Crystal	Space group	System	Functional	Remark	Energy of formation for net charge -1 with the electron chemical potential at the VBM [eV]
AgBi<sub>2</sub>InS<sub>5</sub>	Cmc2<sub>1</sub>	hydrogen at an interstitial site, in the growth regime where the defect forms most readily	ML-r2SCAN with HSE06 band edges	further charges may be stable	2.82
Au3SnP7	P21/m	C on P's site, in the growth that favours it most	ML-r2SCAN with HSE06 band edges	further charges may be stable	1.83
ordered Hg<sub>0.25</sub>Zn<sub>0.75</sub>O	Pmn2<sub>1</sub>	silver dopant on a mercury site, in the growth regime where the defect forms most readily	ML-r2SCAN+rVV10 with HSE06 band edges	further charges may be stable	2.35
ordered Cd<sub>0.2</sub>Zn<sub>0.8</sub>Se	I-4m2	cadmium monovacancy, in the growth regime where the defect forms most readily	ML-r2SCAN with HSE06 band edges	further charges may be stable	2.29
Ca<sub>2</sub>BiFeS<sub>5</sub>	Pnma	iron antisite on the sulfur site, in the growth regime where the defect forms most readily	ML-r2SCAN+rVV10 with HSE06 band edges	further charges may be stable	3.83
ordered Ge<sub>0.125</sub>Si<sub>0.875</sub>	P-43m	hydrogen at an interstitial site, in the growth regime where the defect forms most readily	ML-r2SCAN with HSE06 band edges	further charges may be stable	3.06
BaMg<sub>3</sub>CdTe<sub>5</sub>	P2<sub>1</sub>3	oxygen dopant on a tellurium site, in the growth regime where the defect forms most readily	ML-r2SCAN+rVV10 with HSE06 band edges	further charges may be stable	4.18
ZnSnAsP	I2<sub>1</sub>2<sub>1</sub>2<sub>1</sub>	lanthanum dopant on a zinc site, in the growth regime where the defect forms most readily	ML-r2SCAN with HSE06 band edges	further charges may be stable	4.40
AlInGaSb<sub>3</sub>	I4/m	ruthenium dopant on an indium site, in the growth regime where the defect forms most readily	ML-r2SCAN+rVV10 with HSE06 band edges	further charges may be stable	3.21
Bi<sub>2</sub>O<sub>2</sub>(TeO<sub>4</sub>)	C2/c	tin dopant on a bismuth site, in the growth regime where the defect forms most readily	ML-r2SCAN with HSE06 band edges	further charges may be stable	3.95
Li<sub>2</sub>Sn<sub>2</sub>Se<sub>3</sub>	C2/c	selenium monovacancy, in the growth regime where the defect forms most readily	ML-r2SCAN with HSE06 band edges	further charges may be stable	2.38
Pb<sub>3</sub>CuGe<sub>5</sub>O<sub>14</sub>	C2/c	germanium antisite on the copper site, in the growth regime where the defect forms most readily	ML-r2SCAN with HSE06 band edges	further charges may be stable	5.35